ordered Hg$_{0.75}$Zn$_{0.25}$Te (P$\bar{4}$3m, cubic) by ML-r2SCAN+rVV10 => F$_{vib}$(50 K) 14 meV per atom
TbAl$_{3}$(BO$_{3}$)$_{4}$ (P2$_{1}$, monoclinic) by ML-DFT-r2SCAN => F$_{vib}$(50 K) 109 meV per atom
ordered MgTe$_{0.25}$S$_{0.75}$ (Pm$\bar{3}$m, cubic) by ML-r2SCAN+rVV10 => F$_{vib}$(50 K) 36 meV per atom
La$_{3}$NO$_{3}$ (Pnma, orthorhombic) by ML-DFT-r2SCAN => F$_{vib}$(50 K) 44 meV per atom
SrTe$_{2}$O$_{6}$ (P6$_{3}$/mcm, hexagonal) by ML-DFT-r2SCAN => F$_{vib}$(50 K) 63 meV per atom
Ba$_{2}$Mg$_{3}$Pb$_{4}$S$_{3}$O$_{18}$ (P2$_{1}$, monoclinic) by ML-DFT-r2SCAN => F$_{vib}$(50 K) 72 meV per atom
VTeH$_{2}$SO$_{6}$ (P2, monoclinic) by ML-r2SCAN+U => F$_{vib}$(50 K) 118 meV per atom
SbAsS$_{4}$ (P2$_{1}$/c, monoclinic) by ML-DFT-r2SCAN => F$_{vib}$(50 K) 36 meV per atom
Li$_{3}$AuSe$_{2}$ (I4$_{1}$32, cubic) by ML-DFT-r2SCAN => F$_{vib}$(50 K) 34 meV per atom
C$_{6}$H$_{11}$ClNO$_{2}$Rh (P$\bar{1}$, triclinic) by ML-DFT-r2SCAN => F$_{vib}$(50 K) 208 meV per atom
K$_{6}$MnCu$_{4}$Si$_{2}$Te$_{22}$ (Pc, monoclinic) by ML-DFT-r2SCAN => F$_{vib}$(50 K) 18 meV per atom
Al$_{4}$In$_{3}$Ga$_{7}$Sb$_{14}$ (C2, monoclinic) by ML-r2SCAN+rVV10 => F$_{vib}$(50 K) 28 meV per atom
rock-salt DyP by ML-DFT-r2SCAN => F$_{vib}$(50 K) 34 meV per atom
Ba$_{2}$SrBN$_{3}$ (P4/mmm, tetragonal) by ML-DFT-r2SCAN => F$_{vib}$(50 K) 58 meV per atom
Cs$_{7}$Mn$_{8}$TlZn$_{4}$O$_{24}$ (I$\bar{4}$2m, tetragonal) by ML-r2SCAN+U => F$_{vib}$(50 K) 57 meV per atom
Ba10Be2Zn3B10O30 (P-4m2) by ML-r2SCAN+U => F$_{vib}$(50 K) 87 meV per atom